compound; space group; method; electron mass (along c) [m_e]
triclinic NbCaF6; P-1, triclinic; ML-DFT (r2SCAN); 9.5
CaZrF6; R-3m; ML-DFT (r2SCAN); 6.4